- Y5AgSe8 in I-4: ML-r²SCAN shifted to the HSE06 gap constringence 8
- CsRbZrO3 in C2/c: ML-r²SCAN shifted to the HSE06 gap constringence 40
- NaGdW2O8 in I4/mmm: ML-r²SCAN shifted to the HSE06 gap constringence 36
- Na7LiF8 in C2/c: ML-r²SCAN shifted to the HSE06 gap constringence 105
- K2PtO3 in P6_3/mcm: ML-r²SCAN shifted to the HSE06 gap constringence 21
- Gd2Mg3Pb4O12 in C2/m: ML-r²SCAN shifted to the HSE06 gap constringence 9
- CsPO2S in P2_1/c: ML-r²SCAN shifted to the HSE06 gap constringence 41
- SrAl2F8 in C2/m: ML-r²SCAN+rVV10 shifted to the HSE06 gap constringence 127
- Ba2BeO2I2 in C2/m: ML-r²SCAN shifted to the HSE06 gap+SOC constringence 30
- Ca2Nb2O7 in C2/m: ML-r²SCAN shifted to the HSE06 gap constringence 36
- Er3P9Pb4O33 in P-6: ML-r²SCAN shifted to the HSE06 gap+SOC constringence 42
- SrCeTi2O7 in P2_1/c: ML-r²SCAN shifted to the HSE06 gap constringence 19
- AmTiF7 in P2_1/c: ML-r²SCAN shifted to the HSE06 gap constringence 30
- C4H8ClP in P2_1/c: ML-r²SCAN+rVV10 shifted to the HSE06 gap constringence 38
- CdClF in P2_1/m: ML-r²SCAN+rVV10 shifted to the HSE06 gap constringence 39
- Li4Ti3Pb2NO12 in P1: ML-r²SCAN shifted to the HSE06 gap constringence 13
- MgMnIn2F6 in Fm-3m: ML-r²SCAN shifted to the HSE06 gap constringence 21
- TmMgGe4N7 in P6_3mc: ML-r²SCAN shifted to the HSE06 gap constringence 24
- Te11V6O26 in P-1: ML-r²SCAN shifted to the HSE06 gap constringence 12
- Cs3Y(BO3)2 in Pnnm: ML-r²SCAN shifted to the HSE06 gap constringence 51
- SrWSiN4 in P6_3: ML-r²SCAN shifted to the HSE06 gap constringence 19
- SrZr(IO3)6 in P-1: ML-r²SCAN shifted to the HSE06 gap constringence 27
- HgAc(SeO3)2 in C2/c: ML-r²SCAN shifted to the HSE06 gap constringence 26
- NaTl3Zn2F8 in P-3m1: ML-r²SCAN+U shifted to the HSE06 gap constringence 29
- Al10H12CuN2O6S in C2/c: ML-r²SCAN+rVV10 shifted to the HSE06 gap constringence 44
- LiZnGa2S4 in I-4: ML-r²SCAN shifted to the HSE06 gap constringence 12
- SrAg2CuF6 in P2_1/c: ML-r²SCAN shifted to the HSE06 gap constringence 52
- Ca2YZn3F13 in R3m: ML-r²SCAN shifted to the HSE06 gap constringence 98
- RbV2AsO8 in Pnma: ML-r²SCAN shifted to the HSE06 gap constringence 23
- Mg2MoO4(TeO3) in P2_1: ML-r²SCAN shifted to the HSE06 gap constringence 30
- Ba6N3H2Cl in P-3m1: ML-r²SCAN shifted to the HSE06 gap constringence 7
- K2MgScCr2F11 in P-1: ML-r²SCAN+U shifted to the HSE06 gap constringence 71